Estimated by a model fitted to DFT

Ge2As2Te5(0001) [P-3m1] on Pr2O2Te(101) [I4/mmm] was studied in ML-predicted r2SCAN+rVV10, where its work of separation equals 0.45 J/m².
Within ML-predicted r2SCAN+rVV10, Im-3m V(111) on Pm-3n Mo3Ga(100) is found to have a work of separation of 5.55 J/m².
Fe3Al(100) [Fm-3m] on LaInO3(100) [Pnma] was studied in ML-predicted r2SCAN+rVV10 (remark: this method failed a lab check: work of separation), where its work of separation equals 2.38 J/m².
Within ML-predicted r2SCAN+rVV10, BaPd(010) [Cmcm] on KCl(100) [Fm-3m] (remark: this method failed a lab check: work of separation) is found to have a work of separation of 0.47 J/m².
Pd(110) [Fm-3m] on KSnAs(10-10) [P6_3mc] was studied in ML-predicted r2SCAN+rVV10 (remark: this method failed a lab check: work of separation), where its work of separation equals 2.18 J/m².
Within ML-predicted r2SCAN+rVV10, Pb2OClF(010) [Cmme] on CsGeI3(11-20) [R3m] is found to have a work of separation of 0.25 J/m².
Fm-3m ErSb(100) on P-3m1 PtS2(0001) was studied in ML-predicted r2SCAN+rVV10 (remark: this method failed a lab check: work of separation), where its work of separation equals 0.68 J/m².
P63/mmc Tm(0001) on P-3m1 La2O2S(0001) was studied in ML-predicted r2SCAN+rVV10 (remark: this method failed a lab check: work of separation), where its work of separation equals 1.76 J/m².
Within ML-predicted r2SCAN+rVV10, I4/mmm In(110) on P-6m2 MoP(10-11) is found to have a work of separation of 2.36 J/m².
Within ML-predicted r2SCAN+rVV10, Ta5Ge3(110) [I4/mcm] on Ta(110) [Im-3m] is found to have a work of separation of 4.55 J/m².
PtCoO2(0001) [R-3m] on LiPb(11-20) [R-3m] was studied in ML-predicted r2SCAN+rVV10, where its work of separation equals 3.68 J/m².
Within ML-predicted r2SCAN+rVV10, Pm-3n W(111) on P63/mmc NiAs(10-11) is found to have a work of separation of 4.38 J/m².
Within ML-predicted r2SCAN+rVV10, TaP(103) [I4_1md] on CoSi2(110) [Fm-3m] is found to have a work of separation of 2.6 J/m².
SrF2(111) (fluorite structure) covered by Ir(111) was studied in ML-predicted r2SCAN+rVV10 (remark: this method failed a lab check: a work of adhesion's change between two substrates), where its work of separation equals 0.56 J/m².
Pt3Ge(112) [I4/mcm] on Ca(110) [Fm-3m] was studied in ML-predicted r2SCAN+rVV10, where its work of separation equals 3.85 J/m².
P63/mmc Ti2GaN(0001) on P-31m Ta2N(0001) was studied in ML-predicted r2SCAN+rVV10, where its work of separation equals 6.37 J/m².
BeO(10−10) (wurtzite structure) covered by Zn(0001) was studied in ML-predicted r2SCAN+rVV10 (remark: this method failed a lab check: a work of adhesion's change between two substrates), where its work of separation equals 0.38 J/m².
Fm-3m Cu(100) on P-3m1 CaMg2As2(0001) was studied in ML-predicted r2SCAN+rVV10 (remark: this method failed a lab check: work of separation), where its work of separation equals 1.41 J/m².
Cu3Sn(100) [Pmmn] on ZnO2H2(010) [P2_12_12_1] was studied in ML-predicted r2SCAN+rVV10 (remark: this method failed a lab check: work of separation), where its work of separation equals 1.13 J/m².
Within ML-predicted r2SCAN+rVV10, F-43m GaAs(110) on Pnma Ca3SiO(001) is found to have a work of separation of 1.18 J/m².
Pm-3m LuPd(100) on Pmc21 ScAlN2(110) [wurtzite (10-10)] was studied in ML-predicted r2SCAN+rVV10 (remark: this method failed a lab check: work of separation), where its work of separation equals 2.21 J/m².
Within ML-predicted r2SCAN+rVV10, SrHg(110) [Pm-3m] on Pt3Si(110) [C2/m] is found to have a work of separation of 2.59 J/m².
Within ML-predicted r2SCAN+rVV10, Pd(100) [Fm-3m] on ZrSiO4(100) [I4_1/amd] (remark: this method failed a lab check: work of separation) is found to have a work of separation of 1.03 J/m².
Within ML-predicted r2SCAN+rVV10, B13C2(0001) [R-3m] on LaGa2(0001) [P6/mmm] is found to have a work of separation of 3 J/m².